Approximate values from a learned model for real and hypothetical materials:

compound & space group & theory & vacuum work function [eV] \\
\hline
CuMo$_2$(1 0 2) surface & I4/mmm, tetragonal & ML-DFT-r2SCAN & 4.30 \\